Predictions of a model fitted to DFT for real and hypothetical materials

- NaAcMnH6 (P3m1): ML-HSE estimated smallest direct gap 2.18 eV